Throughout this document, values are a machine-learned model's estimates of what the named functional would produce, not calculations or measurements. Some random noise has been added.

The ML-predicted HSE06 result for the binding energy (separated minus paired, all defects neutral) of the Si monovacancy next to As substituting for Si in Si3N4 is 4.8 eV.
As for Ru at an interstitial site captured by a single In vacancy in InP (F-43m), the pair binding energy (energy of the isolated neutral defects minus that of the neutral pair) with ML-predicted HSE06 comes out at 3.9 eV.
Evaluating the binding energy for Bi on the Se sublattice next to a single N atom replacing Se in monolayer MoSe2 (remark: all defects neutral) with ML-predicted HSE06 gives about 1.6 eV.
The pair dissociation energy (energy needed to split the neutral pair into isolated neutral defects) that ML-predicted HSE06 assigns to N at an interstitial site immediately neighbouring a single Ag interstitial in β-Si3N4 is 3.6 eV.
